## CsK₂YNb₂O₈ in No. 164, V_O
ML-r2SCAN with HSE06 band edges results
remark: further charges may be stable
transition level above valence band (+1/0): 3.96 eV

## V₂O₅ in No. 12, C_O
ML-DD-RSH-CAM results
remark: further charges may be stable
transition level above valence band (+1/0): 3.37 eV

## MgSc2Se4 in Cmcm, Mg on Sc's site
ML-HSE06 results
remark: further charges may be stable
transition level above valence band (+1/0): 0.01 eV

## Pd₃Nb₂Se₈ in No. 55, W_Nb
ML-HSE06 results
remark: further charges may be stable
transition level above valence band (+1/0): 0.92 eV

## Be4Te3Se in P-4m2, V on Be's site
ML-HSE06 results
remark: further charges may be stable
transition level above valence band (+1/0): 0.42 eV

## BaSrC₂O₆ in No. 150, V_O
ML-HSE06 results
remark: further charges may be stable
transition level above valence band (+1/0): 2.41 eV

## Al₃CuPN₅ in No. 4, N_Cu
ML-r2SCAN with HSE06 band edges results
remark: further charges may be stable
transition level above valence band (+1/0): 1.16 eV

## TeO₃ in No. 62, Teᵢ
ML-r2SCAN+rVV10 with HSE06 band edges results
remark: further charges may be stable
transition level above valence band (+1/0): 2.86 eV

## Ta₂AgLi₅Te₈ in No. 111, Taᵢ
ML-HSE06 results
remark: further charges may be stable
transition level above valence band (+1/0): 1.26 eV

## ZnRb₂H₄ in No. 62, Cu_Zn
ML-HSE06 results
remark: further charges may be stable
transition level above valence band (+1/0): 2.39 eV

## Zn₃Se₂S in No. 9, Ru_Zn
ML-HSE06 results
remark: further charges may be stable
transition level above valence band (+1/0): 0.92 eV

## TaCsB₂O₆ in No. 31, Hᵢ
ML-r2SCAN with HSE06 band edges results
remark: further charges may be stable
transition level above valence band (+1/0): 4.05 eV